RbSr4P2I3 (space group Immm, orthorhombic) | ML-r²SCAN | shear modulus 14.3 GPa
Zr4InAuN2 (space group P-6m2) | ML-r²SCAN | predicted band gap 0.00 eV
amorphous Ge19Se71Te10 | an ML model of a learned potential | density 4.18 g/cm³
TlCoCl2F (space group C2/m) | ML-r2SCAN+U | formation energy -1.45 eV per atom
Sc2C (0001) (P-3m1)/SrN2O6 (100) (Pa-3) | ML-r2SCAN+rVV10 with HSE06 band edges (remark: this method failed a lab check) | electron barrier 0.86 eV
Gd3NbO7 (010) (Cmcm) on NiF2 (101) (P42/mnm), lattice match 2 | ML-r2SCAN+rVV10 with HSE06 band edges (remark: 4f levels left out) | valence offset (film less substrate) 1.72 eV
BaAg3Ge5 (space group Amm2, orthorhombic) | ML-r²SCAN | resistivity at 300 K 59 μΩ cm
La15Sc4Fe8Ge12 (space group P2/m, monoclinic) | ML-r²SCAN | formation energy -0.60 eV per atom
Po3TeBr4Cl3 (space group P3m1, trigonal) | ML-r2SCAN+rVV10 | hole mass 2.83 m_e
amorphous Al0.43Si0.34Ca0.23O1.555 | ML-r²SCAN (remark: a learned potential made the glass) | static dielectric constant 7.6
YMo2N5 (space group C2, monoclinic) | ML-r²SCAN | electronic permittivity by r2SCAN 9.6
CaMgO2 (space group Cmcm), N on O's site | ML-r2SCAN with HSE06 band edges (remark: further charges may be stable) | transition level above valence band (+1/0) 1.16 eV
Sc4PS2 (space group Cmcm, orthorhombic) | ML-r²SCAN | resistivity at 300 K 90 μΩ cm
RaSO2 (space group Cmce, orthorhombic), (010)-oriented surface | ML-r²SCAN | adsorption energy of O by r2SCAN 1.71 eV
CaPt5Si2 (space group I4/mmm) | ML-r²SCAN | predicted band gap 0.00 eV
monolayer SnS2/Pb (100) interface | ML-r2SCAN+rVV10 with HSE06 band edges (remark: this method failed a lab check) | electron barrier 0.18 eV
amorphous Ra11Se76Si13 | ML-HSE (remark: a learned potential made the glass) | predicted gap without tail states 2.39 eV
Sr4PCl5 (space group Cmmm, orthorhombic) | ML-r²SCAN | bulk modulus 28.8 GPa
Ca2TaN3 (space group Cmc21) | ML-r²SCAN | hole mass 2.49 m_e
film of Al (111) on α-cristobalite-type SiO2 (101) | ML-r2SCAN+rVV10 (remark: this method failed a lab check) | work of separation 0.19 J/m²
Cd3CuSi3SbTe4 (space group C2/m, monoclinic), (51-1)-oriented surface | ML-optB86b-vdW | surface energy 0.42 J/m²
Ti6Nb2CdN8O6 (space group Cmcm, orthorhombic) | ML-r²SCAN | electronic permittivity 9.8
bilayer RuOBr2 | ML-r2SCAN+rVV10 (remark: this method failed a lab check) | work of separation 0.276 J/m²
amorphous Si0.54La0.34Sc0.12OxNy (N/(N+O) = 0.2) | an ML model of a learned potential | density 4.24 g/cm³